At the ML-r2SCAN meta-GGA level, Y₃Ag₂Si₃ in No. 63 shows an energy of the lowest plasmon mode of 14.2 eV.